ML estimates (not calculations):

Within ML-DFT-r2SCAN, rubidium niobium oxide (RbNbO₃) [P2₁/c] is found to have a Debye temperature of 287 K.

AlCr₈In₂Cu₂Au₁₃ [I4̄] was studied in ML-DFT-r2SCAN, where its largest intraband plasma frequency equals 3.78 eV.